According to ML-hybrid DFT (HSE06), cesium tetrafluoroaurate (CsAuF4) (space group P21, no. 4) has an electronic part of the relative permittivity (ε_el) of 2.29. According to ML-DFT (r2SCAN), zinc chloroborate (Zn3B7O13Cl) (space group R3c, no. 161) has an ion-clamped dielectric constant (r²SCAN) of 3.04. According to ML-DFT (r2SCAN), BaPuS3 (space group Pnma) has an ion-clamped dielectric constant (r²SCAN) of 7.95. At the ML-hybrid DFT (HSE06) level, Mg2CdSe3 (space group Cc, no. 9) shows an electronic part of the relative permittivity (ε_el) of 4.74. At the ML-DFT (r2SCAN) level, AgNaTl2S4 (space group I-4) shows an ion-clamped dielectric constant (r²SCAN) of 7.66. At the ML-r2SCAN+U and HSE06 level, As3(PO4)2 (space group P21/c, no. 14) shows an electronic part of the relative permittivity (ε_el) of 2.95. At the ML-r2SCANh level, La2O2(O2) (space group C2/m) shows an electronic part of the relative permittivity (ε_el) of 3.84. According to ML-r2SCAN and r2SCAN+rVV10, hexagonal barium chloride has an electronic part of the relative permittivity (ε_el) of 3.12.